Surrogate-model predictions

{"formula": "cubic HfO2(110) covered by hexagonal Cd(0001)", "xc": "surrogate r²SCAN+rVV10", "remark": "this method failed a lab check: work of separation", "interfacial work of separation [J m⁻²]": 0.66}
{"formula": "Pm-3m ThRh3(111) on Pnnm Ti2Se(010)", "xc": "surrogate r²SCAN+rVV10", "interfacial work of separation [J m⁻²]": 3.42}
{"formula": "rhombohedral Al2O3(01-12) covered by cubic Mo3Ge(100)", "xc": "surrogate r²SCAN+rVV10", "remark": "this method failed a lab check: work of separation", "interfacial work of separation [J m⁻²]": 1.79}
{"formula": "cubic MgSe(100) covered by cubic Cu3TaSe4(110)", "xc": "surrogate r²SCAN+rVV10", "interfacial work of separation [J m⁻²]": 0.53}
{"formula": "tetragonal ZnGa2Te4(100) covered by tetragonal BaTiO3(100)", "xc": "surrogate r²SCAN+rVV10", "interfacial work of separation [J m⁻²]": 0.41}
{"formula": "orthorhombic ScGe(010) covered by orthorhombic Zr2Se(110)", "xc": "surrogate r²SCAN+rVV10", "interfacial work of separation [J m⁻²]": 2.4}
{"formula": "rhombohedral Bi4Te3(10-14) covered by orthorhombic SrSn(010)", "xc": "surrogate r²SCAN+rVV10", "remark": "this method failed a lab check: work of separation", "interfacial work of separation [J m⁻²]": 0.95}
{"formula": "rhombohedral Ba3As2O8(0001) covered by hexagonal K3As(10-10)", "xc": "surrogate r²SCAN+rVV10", "interfacial work of separation [J m⁻²]": 0.82}
{"formula": "tetragonal BaCu2O2(001) covered by monoclinic Li3TaO4(001)", "xc": "surrogate r²SCAN+rVV10", "interfacial work of separation [J m⁻²]": 1.2}
{"formula": "rhombohedral Sb(0001) covered by cubic LiZn(111)", "xc": "surrogate r²SCAN+rVV10", "interfacial work of separation [J m⁻²]": 1.06}
{"formula": "cubic ZrRu(110) covered by rhombohedral LaCuO3(01-12)", "xc": "surrogate r²SCAN+rVV10", "interfacial work of separation [J m⁻²]": 6.37}
{"formula": "hexagonal Ti(10-11) covered by cubic AuZn(111)", "xc": "surrogate r²SCAN+rVV10", "interfacial work of separation [J m⁻²]": 3.64}
{"formula": "cubic ZnAl2O4(110) covered by cubic CuAu3(110)", "xc": "surrogate r²SCAN+rVV10", "remark": "this method failed a lab check: work of separation", "interfacial work of separation [J m⁻²]": 1.36}
{"formula": "orthorhombic RuB2(001) covered by orthorhombic NiSb2(101)", "xc": "surrogate r²SCAN+rVV10", "interfacial work of separation [J m⁻²]": 2.48}
{"formula": "Ccce AuSn4(010) on Fm-3m Co2FeAl(100)", "xc": "surrogate r²SCAN+rVV10", "interfacial work of separation [J m⁻²]": 3.4}
{"formula": "cubic Pb(110) covered by tetragonal CuAl2(101)", "xc": "surrogate r²SCAN+rVV10", "interfacial work of separation [J m⁻²]": 1.28}
{"formula": "tetragonal CaGeN2(110) covered by cubic YAg(110)", "xc": "surrogate r²SCAN+rVV10", "remark": "this method failed a lab check: work of separation", "interfacial work of separation [J m⁻²]": 2.07}
{"formula": "cubic LaCd(110) covered by tetragonal Nb4O5(100)", "xc": "surrogate r²SCAN+rVV10", "interfacial work of separation [J m⁻²]": 2.57}
{"formula": "trigonal HfSe2(0001) covered by cubic HfN(100)", "xc": "surrogate r²SCAN+rVV10", "remark": "this method failed a lab check: work of separation", "interfacial work of separation [J m⁻²]": 1.46}
{"formula": "Fm-3m BaO(100) on Fd-3m MgAl2O4(100)", "xc": "surrogate r²SCAN+rVV10", "interfacial work of separation [J m⁻²]": 1.86}
{"formula": "hexagonal CoSn(20-21) covered by hexagonal V2GaC(0001)", "xc": "surrogate r²SCAN+rVV10", "interfacial work of separation [J m⁻²]": 4.17}
{"formula": "cubic Ag(100) covered by cubic Cu(100)", "xc": "surrogate r²SCAN+rVV10", "interfacial work of separation [J m⁻²]": 2.7}
{"formula": "trigonal PtSe2(0001) covered by cubic HfIr3(100)", "xc": "surrogate r²SCAN+rVV10", "interfacial work of separation [J m⁻²]": 2.12}
{"formula": "cubic MgO(100) covered by cubic Ca(100)", "xc": "surrogate r²SCAN+rVV10", "remark": "this method failed a lab check: work of separation", "interfacial work of separation [J m⁻²]": 0.25}